# Machine-learning estimates for possibly hypothetical materials (not first-principles results)

formula & symmetry & system & theory & remark & result \\
\hline
Cu2Co3Ce & P6/mmm, no. 191 & - & ML-r²SCAN & - & shear modulus 51 GPa \\
SiO2/HfO2 (amorphous, oxide dipole layer with P/Sc = 50/50) & - & - & ML-r²SCAN & a learned potential made the glass; this method failed a lab check; the HfO2 is largely crystalline & threshold shift -0.279 V \\
VCr3P & P-4m2, no. 115 & - & ML-r²SCAN & - & shear modulus 124 GPa \\
BiLa2S & P63/mmc, no. 194 & - & ML-r²SCAN & - & predicted band gap 0.00 eV \\
Mg2InGa3SnIr2 & P3m1 & (10-10) surface & ML-r²SCAN & - & work function 3.92 eV \\
amorphous Pd43Al36B21 oxide & - & - & ML-r²SCAN & a learned potential made the glass & static dielectric constant 10.3 \\
Ag2Pd2Ca3 (021) & Cmmm, no. 65 & - & ML-RPBE & - & work function 2.89 eV \\
RuMg2Sr3H3 & P4/nmm, no. 129 & - & ML-r²SCAN+rVV10 & - & predicted band gap 0.00 eV \\